Estimated by a model fitted to DFT

## diamond-cubic silicon, interstitial Al diffusion, neutral charge state
surrogate r²SCAN results
migration barrier: 1.34 eV

## bixbyite scandia, interstitial Br diffusion, 1+ charge state
ML-estimated r²SCAN results
migration barrier: 1.54 eV